amorphous Te-S-Hf-Ge (32 at.% S, 7 at.% Hf and 4 at.% Ge, balance Te) / ML-r2SCAN+rVV10 (remark: a learned potential made the glass) / energy of formation: -0.13 eV/atom